Machine-learning estimates, not calculations

crystal & theory & remark & result \\
\hline
rhombohedral Bi$_4$Se$_3$(0001)/tetragonal TiAl$_3$(001) junction & ML-predicted r²SCAN+rVV10 & - & work per unit area to separate the interface into two free surfaces 1.8 J m-2 \\
P4/mmm CoPt(001) on Fm-3m YSe(100) & ML-predicted r²SCAN+rVV10 & - & work per unit area to separate the interface into two free surfaces 2.3 J m-2 \\
tetragonal V$_3$B$_2$(100)/tetragonal Sn(110) junction & ML-predicted r²SCAN+rVV10 & - & work per unit area to separate the interface into two free surfaces 2.9 J m-2 \\
L12 ThRh$_3$(111)/hexagonal Cr$_2$AlC(0001) junction & ML-predicted r²SCAN+rVV10 & - & work per unit area to separate the interface into two free surfaces 4.9 J m-2 \\
hexagonal PtSb(10$\bar{1}$1)/bcc W(100) junction & ML-predicted r²SCAN+rVV10 & - & work per unit area to separate the interface into two free surfaces 4.3 J m-2 \\
trigonal Te(10$\bar{1}$0)/cubic PbS(100) junction & ML-predicted r²SCAN+rVV10 & - & work per unit area to separate the interface into two free surfaces 0.3 J m-2 \\
AlB2-type ThNi$_2$(10$\bar{1}$0)/Td-WTe$_2$(001) junction & ML-predicted r²SCAN+rVV10 & - & work per unit area to separate the interface into two free surfaces 1.7 J m-2 \\
cubic HfRu(110)/hexagonal AuSn(0001) junction & ML-predicted r²SCAN+rVV10 & - & work per unit area to separate the interface into two free surfaces 2.9 J m-2 \\
orthorhombic antiperovskite Sr$_3$SiO(100)/cuprite Cu$_2$O(110) junction & ML-predicted r²SCAN+rVV10 & - & work per unit area to separate the interface into two free surfaces 2.2 J m-2 \\
cubic TiIr$_3$(100)/fcc Ni(111) junction & ML-predicted r²SCAN+rVV10 & - & work per unit area to separate the interface into two free surfaces 5.2 J m-2 \\
hexagonal Re(0001)/hexagonal ZnS(0001)A [4H polytype] junction & ML-predicted r²SCAN+rVV10 & this method failed a lab check: work of separation & work per unit area to separate the interface into two free surfaces 2.1 J m-2 \\
Fd-3m LaNi2(110) on Pn-3m Cu2O(110) & ML-predicted r²SCAN+rVV10 & this method failed a lab check: work of separation & work per unit area to separate the interface into two free surfaces 3.3 J m-2 \\
orthorhombic TiSi(001)/orthorhombic RuSb$_2$(110) junction & ML-predicted r²SCAN+rVV10 & this method failed a lab check: work of separation & work per unit area to separate the interface into two free surfaces 1.5 J m-2 \\
bcc Na(110)/orthorhombic TiSi(210) junction & ML-predicted r²SCAN+rVV10 & - & work per unit area to separate the interface into two free surfaces 1.1 J m-2 \\
Fddd TiSi2(010) on Pnma IrGe(101) & ML-predicted r²SCAN+rVV10 & - & work per unit area to separate the interface into two free surfaces 3.2 J m-2 \\
trirutile Bi$_2$MgO$_6$(110)/CaFe2O4-type SrY$_2$O$_4$(001) junction & ML-predicted r²SCAN+rVV10 & - & work per unit area to separate the interface into two free surfaces 1.8 J m-2 \\
Pnma PtGe(001) on P31c Si3N4(10-10) & ML-predicted r²SCAN+rVV10 & this method failed a lab check: work of separation & work per unit area to separate the interface into two free surfaces 2.1 J m-2 \\
hexagonal ZrB$_2$(0001)/trigonal PtSe$_2$(0001) junction & ML-predicted r²SCAN+rVV10 & - & work per unit area to separate the interface into two free surfaces 2.5 J m-2 \\
cubic LiBr(110)/monoclinic Ga$_2$Se$_3$(010) junction & ML-predicted r²SCAN+rVV10 & - & work per unit area to separate the interface into two free surfaces 0.6 J m-2 \\
I4/m Hf5Te4(110) on P-421c Pd4S(100) & ML-predicted r²SCAN+rVV10 & - & work per unit area to separate the interface into two free surfaces 2.5 J m-2 \\
Fm-3m Pt(110) on Pm-3m RuAl(111) & ML-predicted r²SCAN+rVV10 & - & work per unit area to separate the interface into two free surfaces 5.1 J m-2 \\
rhombohedral Ti$_5$Al$_2$C$_3$(0001)/trigonal BaMg$_2$Sb$_2$(0001) junction & ML-predicted r²SCAN+rVV10 & this method failed a lab check: work of separation & work per unit area to separate the interface into two free surfaces 2.2 J m-2 \\
anti-ThCr2Si2-type Gd$_2$BiO$_2$(001)/hexagonal FeSn(0001) junction & ML-predicted r²SCAN+rVV10 & - & work per unit area to separate the interface into two free surfaces 2.8 J m-2 \\
body-centered tetragonal In(001)/tetragonal Y$_2$Ge$_2$O$_7$(001) junction & ML-predicted r²SCAN+rVV10 & this method failed a lab check: work of separation & work per unit area to separate the interface into two free surfaces 0.7 J m-2 \\
tetragonal CoGa$_3$(111)/pyrite-type RuTe$_2$(111) junction & ML-predicted r²SCAN+rVV10 & this method failed a lab check: work of separation & work per unit area to separate the interface into two free surfaces 2 J m-2 \\
hexagonal Na$_3$As(0001)/hexagonal WSe$_2$(0001) junction & ML-predicted r²SCAN+rVV10 & - & work per unit area to separate the interface into two free surfaces 0.4 J m-2 \\
tetragonal Ta$_2$Si(101)/WC-type ZrTe(10$\bar{1}$0) junction & ML-predicted r²SCAN+rVV10 & - & work per unit area to separate the interface into two free surfaces 1.5 J m-2 \\
bcc Li(111)/rock-salt ThSe(100) junction & ML-predicted r²SCAN+rVV10 & - & work per unit area to separate the interface into two free surfaces 0.8 J m-2 \\
hexagonal Sm(0001)/L10 MnPt(110) junction & ML-predicted r²SCAN+rVV10 & - & work per unit area to separate the interface into two free surfaces 3.1 J m-2 \\
monoclinic As$_2$S$_3$(010)/orthorhombic InS(010) junction & ML-predicted r²SCAN+rVV10 & - & work per unit area to separate the interface into two free surfaces 0.2 J m-2 \\
B2 YAg(100)/fcc Pd(111) junction & ML-predicted r²SCAN+rVV10 & - & work per unit area to separate the interface into two free surfaces 4.7 J m-2 \\
W(110) on CoSi(001) (FeSi structure) & ML-predicted r²SCAN+rVV10 & this method has passed no lab check, and failed one on pairs that react & reversible work per unit area to separate the interface into two free surfaces 4.8 J m-2 \\